Surrogate-model predictions

Calculations on Fm-3m BaO(100) on P21/m TiS3(001) with estimated r2SCAN+rVV10 yield a work of separation W_sep of 0.47 J/m².
Calculations on cubic BaMoO3 (111)/GaSe (0001) (P63/mmc) with estimated r2SCAN+rVV10 (remark: this method failed a lab check: work of separation) yield a work of separation W_sep of 0.81 J/m².
With estimated r2SCAN+rVV10, we obtain for P4/mmm MnPd(110) on P63mc MgTe(10-10) (remark: this method failed a lab check: work of separation) a work of separation W_sep of 1.21 J/m².
With estimated r2SCAN+rVV10, we obtain for the V (110)–TiAl-ended antiperovskite-structured Ti3AlN (111) interface (remark: this method has passed no lab check, and failed one on pairs that react) a work of separation W_sep of 4.95 J/m².
With estimated r2SCAN+rVV10, we obtain for cubic Si (111)/NaCl-type NaI (100) a work of separation W_sep of 0.55 J/m².
Calculations on B1 NdSb (100)/polar orthorhombic ZrO2 (100) with estimated r2SCAN+rVV10 (remark: this method failed a lab check: work of separation) yield a work of separation W_sep of 1.09 J/m².
Calculations on CoAl(110) on NaTaO3(010) (orthorhombic perovskite structure) with estimated r2SCAN+rVV10 (remark: this method failed a lab check: a work of adhesion's change between two substrates) yield a work of separation W_sep of 0.6 J/m².
Calculations on P6/mmm LaZn5(0001) on Pm-3m YbPd(111) with estimated r2SCAN+rVV10 yield a work of separation W_sep of 2.97 J/m².
With estimated r2SCAN+rVV10, we obtain for P6/mmm TaB2(10-12) on Fd-3m Ge(100) (remark: this method failed a lab check: work of separation) a work of separation W_sep of 2.65 J/m².
Calculations on CaF2-type NiSi2 (110)/orthorhombic NiSi (001) with estimated r2SCAN+rVV10 yield a work of separation W_sep of 2.32 J/m².
Calculations on orthorhombic SrSn (010)/rhombohedral PtTe (0001) with estimated r2SCAN+rVV10 yield a work of separation W_sep of 1.02 J/m².
Calculations on face-centered cubic Rh (100)/cubic Nb3Sn (100) with estimated r2SCAN+rVV10 yield a work of separation W_sep of 5.2 J/m².
With estimated r2SCAN+rVV10, we obtain for P63/mmc Ti2AlN(0001) on Pm-3m ScAl3(111) a work of separation W_sep of 4.37 J/m².
With estimated r2SCAN+rVV10, we obtain for hexagonal Ru7B3 (0001)/B2 TlCl (100) (remark: this method failed a lab check: work of separation) a work of separation W_sep of 1.17 J/m².
Calculations on Ti(0001) on C(110) (diamond structure) with estimated r2SCAN+rVV10 (remark: this method failed its lab check) yield a work of separation W_sep of 6.44 J/m².
With estimated r2SCAN+rVV10, we obtain for hexagonal WS2 (0001)/rhombohedral Bi2Se3 (0001) a work of separation W_sep of 0.27 J/m².
With estimated r2SCAN+rVV10, we obtain for α-Ga (100)/trigonal SrGeTeO6 (11-22) (remark: this method failed a lab check: work of separation) a work of separation W_sep of 1.46 J/m².
Calculations on orthorhombic Ni3B (001)/B2 TmTl (100) with estimated r2SCAN+rVV10 yield a work of separation W_sep of 3.97 J/m².
With estimated r2SCAN+rVV10, we obtain for tetragonal TaMoN (001)/tetragonal BaS3 (001) (remark: this method failed a lab check: work of separation) a work of separation W_sep of 1.01 J/m².
With estimated r2SCAN+rVV10, we obtain for cubic ZrIr3 (100)/tetragonal Ni3P (100) a work of separation W_sep of 4.25 J/m².
With estimated r2SCAN+rVV10, we obtain for CsCl-type YAg (110)/cubic Laves phase LuIr2 (110) a work of separation W_sep of 3.67 J/m².
Calculations on hexagonal HfB2 (10-11)/trigonal Ag2F (01-11) with estimated r2SCAN+rVV10 yield a work of separation W_sep of 2.38 J/m².
Calculations on Pm-3m PrMg(111) on P42/mnm MoO2(101) with estimated r2SCAN+rVV10 yield a work of separation W_sep of 3.36 J/m².
Calculations on monoclinic NbAs2 (10-1)/trigonal SrMg2As2 (10-11) with estimated r2SCAN+rVV10 (remark: this method failed a lab check: work of separation) yield a work of separation W_sep of 0.65 J/m².